ML estimates for real and hypothetical materials:

Task: estimate the ML-DFT-r2SCAN result for a-Si–Y–Zr–O (18 at.% Si, 16.2 at.% Y, 1.8 at.% Zr and 64 at.% O) (remark: a learned potential made the glass).
Answer: estimated E_gap (incl. tail states) 4.5 eV

Task: estimate the ML-DFT-HSE06 result for amorphous Y67Si33 oxynitride with 20% N (remark: a learned potential made the glass).
Answer: estimated E_gap (incl. tail states) 4.3 eV

Task: estimate the ML-DFT-HSE06 result for a-Si–Sr–O–N (30.4 at.% Si, 9.6 at.% Sr, 39 at.% O and 21 at.% N) (remark: a learned potential made the glass).
Answer: estimated E_gap (incl. tail states) 4.3 eV

Q: What does ML-r²SCAN+D3 give for a-GeTeSe (atomic ratio Ge:Te:Se = 23:14:63) (remark: a learned potential made the glass)?
A: The estimated band gap excluding tail states is 1.6 eV.

Task: estimate the ML-DFT-r2SCAN result for a-Si–Sr–O (31.5 at.% Si, 2.7 at.% Sr and 65.8 at.% O) (remark: a learned potential made the glass).
Answer: estimated E_gap (incl. tail states) 4.6 eV

Q: What does ML-DFT-HSE06 give for amorphous Mg34La29Si26Y11 oxide (remark: a learned potential made the glass)?
A: The estimated E_gap (incl. tail states) is 5.3 eV.

Q: What does ML-DFT-r2SCAN give for a-Mg–Al–O (26.8 at.% Mg, 18.6 at.% Al and 54.6 at.% O) (remark: a learned potential made the glass)?
A: The estimated E_gap (incl. tail states) is 3.6 eV.

Q: What does ML-DFT-r2SCAN give for amorphous Si69Pt22La9 oxide (remark: a learned potential made the glass)?
A: The estimated E_gap (incl. tail states) is 3.4 eV.

Q: What does ML-DFT-HSE06 give for amorphous As26Sb36Ge10Te13S15 (remark: a learned potential made the glass)?
A: The estimated band gap excluding tail states is 1.4 eV.

Q: What does ML-DFT-HSE06 give for a-GeAsSe (atomic ratio Ge:As:Se = 12:49:39) (remark: a learned potential made the glass)?
A: The estimated band gap excluding tail states is 1.9 eV.

Q: What does ML-DFT-HSE06 give for amorphous Si95Y5 oxynitride with 13% N (remark: a learned potential made the glass)?
A: The estimated E_gap (incl. tail states) is 5.0 eV.

Q: What does ML-DFT-HSE06 give for a-Si–Y–Mg–O (14.6 at.% Si, 12.6 at.% Y, 12.3 at.% Mg and 60.5 at.% O) (remark: a learned potential made the glass)?
A: The estimated E_gap (incl. tail states) is 5.5 eV.

Task: estimate the ML-DFT-HSE06 result for a-Al–Mg–Si–O (25.6 at.% Al, 13 at.% Mg, 3.4 at.% Si and 58.1 at.% O) (remark: a learned potential made the glass).
Answer: estimated E_gap (incl. tail states) 5.0 eV

Task: estimate the ML-r²SCAN+D3 result for a-GaGeAsS (atomic ratio Ga:Ge:As:S = 12:21:5:62) (remark: a learned potential made the glass).
Answer: estimated band gap excluding tail states 2.2 eV

Q: What does ML-DFT-HSE06 give for a-GeSbTeS (atomic ratio Ge:Sb:Te:S = 21:14:51:14) (remark: a learned potential made the glass)?
A: The estimated band gap excluding tail states is 1.4 eV.

Task: estimate the ML-DFT-HSE06 result for a-Si–Sr–O–N (30.8 at.% Si, 7.7 at.% Sr, 46.2 at.% O and 15.4 at.% N) (remark: a learned potential made the glass).
Answer: estimated E_gap (incl. tail states) 4.4 eV

Q: What does ML-DFT-HSE06 give for a-SiAsTeS (atomic ratio Si:As:Te:S = 5:49:34:12) (remark: a learned potential made the glass)?
A: The estimated band gap excluding tail states is 1.6 eV.

Q: What does ML-r²SCAN+D3 give for amorphous Ge20Sb15S65 (remark: a learned potential made the glass)?
A: The estimated band gap excluding tail states is 2.3 eV.

Q: What does ML-DFT-HSE06 give for a-Al–Y–O (25.2 at.% Al, 14.8 at.% Y and 60 at.% O) (remark: a learned potential made the glass)?
A: The estimated E_gap (incl. tail states) is 5.2 eV.

Task: estimate the ML-DFT-HSE06 result for amorphous Si50Ta50 oxynitride with 22% N (remark: a learned potential made the glass).
Answer: estimated E_gap (incl. tail states) 3.5 eV

Task: estimate the ML-DFT-HSE06 result for amorphous As11Sb9Si9Te56Se15 (remark: a learned potential made the glass).
Answer: estimated band gap excluding tail states 1.5 eV

Q: What does ML-DFT-r2SCAN give for a-Si–Y–La–O–N (26 at.% Si, 10.3 at.% Y, 1.9 at.% La, 44.5 at.% O and 17.3 at.% N) (remark: a learned potential made the glass)?
A: The estimated E_gap (incl. tail states) is 3.6 eV.

Q: What does ML-DFT-r2SCAN give for a-Al–Si–La–O (19.6 at.% Al, 15.5 at.% Si, 1.8 at.% La and 63.1 at.% O) (remark: a learned potential made the glass)?
A: The estimated E_gap (incl. tail states) is 4.3 eV.

Q: What does ML-r²SCAN+D3 give for amorphous Ge15Sb13Se72 (remark: a learned potential made the glass)?
A: The estimated band gap excluding tail states is 1.6 eV.